Surrogate-model predictions

At the ML-predicted HSE06 level, a defect pair of Al at the In position and an In interstitial in monoclinic InGaZnO₄ in P2/m (modeled as an ordered alloy) shows a binding energy of the complex (isolated defects minus complex) for neutral defects of 0.76 eV. At the surrogate HSE06 level, Sr on Hf's site next to a vacancy of Hf in HfSiO4 in I41/amd (remark: shallow levels aren't counted) shows a transition level ε(-4/-6) measured from the VBM of 2.88 eV. At the estimated HSE06 level, a defect pair of Nb at the Ga position and a Li interstitial defect in β-Ga₂O₃ shows a binding energy of the complex (isolated defects minus complex) for n-type limit, EF = Ec of 0.1 eV. According to surrogate HSE06, a defect pair of P at the Si position and S at the C position in 3C-SiC in F-43m (remark: shallow levels aren't counted) has a transition level ε(+3/+2) measured from the VBM of 1.56 eV. At the estimated HSE06 level, Ta on Ti's site next to Zn on Ti's site in rutile TiO2 in P42/mnm shows a binding energy of the complex (isolated defects minus complex) for (Ta_Ti–Zn_Ti) (q = -1) from Ta_Ti (q = +1) + Zn_Ti (q = -2) of 0.18 eV. According to ML-predicted HSE06, B on In's site next to B on In's site in zinc-blende InP in F-43m has a binding energy of the complex (isolated defects minus complex) for (B_In–B_In) (q = 0) from B_In (q = 0) + B_In (q = 0) of -0.24 eV. At the ML-predicted HSE06 level, Ca on Mo's site next to interstitial Cr in 2H-MoS2 in P63/mmc shows a binding energy of the complex (isolated defects minus complex) for neutral defects of 3.44 eV. At the surrogate HSE06 level, a defect pair of P at the Hf position and Zr at the Hf position in baddeleyite-type HfO₂ shows a binding energy of the complex (isolated defects minus complex) for neutral defects of 0.04 eV. At the ML-estimated HSE06 level, a defect pair of Be at the In position and Mg at the In position in c-In₂O₃ shows a binding energy of the complex (isolated defects minus complex) for (Be_In–Mg_In) (q = -2) from Be_In (q = -1) + Mg_In (q = -1) of -0.33 eV. According to ML-HSE06, interstitial H next to interstitial N in zinc-blende ZnS in F-43m has a binding energy of the complex (isolated defects minus complex) for (Hᵢ–Nᵢ) (q = 0) from Hᵢ (q = +1) + Nᵢ (q = -1) of 2.03 eV. At the ML-predicted HSE06 level, a defect pair of a Cu interstitial defect and a H interstitial defect in diamond cubic Si in Fd-3m (remark: shallow levels aren't counted) shows a transition level ε(+2/0) measured from the VBM of 0.04 eV. At the ML-estimated r2SCAN level, migration of the Si_Ge–V_Ge pair in diamond-cubic Ge (charge state +1) shows a migration barrier of 1.12 eV. According to surrogate r2SCAN, Be migration by the vacancy mechanism in ZnSe in F-43m (zinc-blende, on Zn's site, paired with a vacancy of Zn, charge -2) has a migration barrier of 1.48 eV. At the ML-estimated HSE06 level, a defect pair of the Y vacancy and a Na interstitial defect in cubic Y₂O₃ shows a binding energy of the complex (isolated defects minus complex) for neutral defects of 5.14 eV. At the surrogate HSE06 level, B on Zr's site next to C on Zr's site in monoclinic ZrO2 in P21/c (remark: shallow levels aren't counted) shows a transition level ε(+4/+3) measured from the VBM of 0.21 eV. At the ML-estimated HSE06 level, a defect pair of Al at the Hf position and Si at the Zr position in monoclinic ordered Hf₀.₅Zr₀.₅O₂ in Pc (modeled as an ordered alloy) (remark: shallow levels aren't counted) shows a transition level ε(0/-1) measured from the VBM of 1.13 eV. According to ML-predicted HSE06, a defect pair of a substitutional Be dopant and a N interstitial defect in cubic C in Fd-3m (remark: shallow levels aren't counted) has a transition level ε(+1/0) measured from the VBM of 1.46 eV. According to ML-predicted r2SCAN, Snᵢ diffusion in fluorite-type CaF₂ (charge state 0) has a migration barrier of 0.78 eV. At the ML-estimated HSE06 level, a defect pair of Be at the Ga position and Zn at the In position in CuAu-type In₀.₅Ga₀.₅As (modeled as an ordered alloy) shows a binding energy of the complex (isolated defects minus complex) for (Be_Ga–Zn_In) (q = -2) from Be_Ga (q = -1) + Zn_In (q = -1) of -0.33 eV. According to surrogate HSE06, a defect pair of Cu at the Sn position and an O interstitial in cassiterite (SnO₂) has a binding energy of the complex (isolated defects minus complex) for p-type limit, EF = Ev of 0.88 eV. At the ML-estimated HSE06 level, a defect pair of S at the O position and a Cr interstitial defect in alpha-Al₂O₃ shows a binding energy of the complex (isolated defects minus complex) for (S_O–Crᵢ) (q = +2) from S_O (q = 0) + Crᵢ (q = +2) of 0.55 eV. According to estimated HSE06, a defect pair of Nb at the B position and the B vacancy in hexagonal BN (remark: shallow levels aren't counted) has a transition level ε(+1/0) measured from the VBM of 2.08 eV. According to ML-estimated HSE06, a defect pair of C at the La position and C at the La position in hexagonal La₂O₃ (remark: shallow levels aren't counted) has a transition level ε(+2/0) measured from the VBM of 3.53 eV. At the ML-estimated r2SCAN level, migration of the P_Al–V_Al pair in wurtzite AlN (charge state -3) shows a migration barrier of 3.08 eV. At the surrogate HSE06 level, a defect pair of As at the Ga position and a Ga interstitial in wurtzite GaN in P6₃mc shows a binding energy of the complex (isolated defects minus complex) for neutral defects of 1.84 eV. At the surrogate HSE06 level, a defect pair of As on the B site and a Na interstitial defect in cubic BAs in F-43m shows a binding energy of the complex (isolated defects minus complex) for (As_B–Naᵢ) (q = -1) from As_B (q = 0) + Naᵢ (q = +1) + 2 e⁻ of 0.56 eV. According to ML-predicted HSE06, a defect pair of Fe at the Ga position and Sn at the Ga position in zinc blende GaAs has a binding energy of the complex (isolated defects minus complex) for (Fe_Ga–Sn_Ga) (q = +1) from Fe_Ga (q = 0) + Sn_Ga (q = +1) of 0.05 eV. At the surrogate HSE06 level, a defect pair of Br at the O position and Mg at the Ti position in tetragonal SrTiO₃ shows a binding energy of the complex (isolated defects minus complex) for (Br_O–Mg_Ti) (q = +1) from Br_O (q = +1) + Mg_Ti (q = 0) of 0.56 eV. According to surrogate HSE06, a defect pair of B at the Ge position and a Cu interstitial defect in zinc blende Si₀.₅Ge₀.₅ (modeled as an ordered alloy) has a binding energy of the complex (isolated defects minus complex) for EF = Ev + Eg/2 of 0.5 eV. At the ML-estimated HSE06 level, a defect pair of As at the Si position and a Fe interstitial defect in α-quartz SiO₂ shows a binding energy of the complex (isolated defects minus complex) for n-type limit, EF = Ec of 0.74 eV. According to surrogate HSE06, a defect pair of C at the S position and In at the W position in tungstenite (WS₂) in P6₃/mmc has a binding energy of the complex (isolated defects minus complex) for neutral defects of 0.36 eV. At the ML-predicted r2SCAN level, Pdᵢ diffusion in orthorhombic YF₃ (charge state +1) shows a migration barrier of 1.26 eV.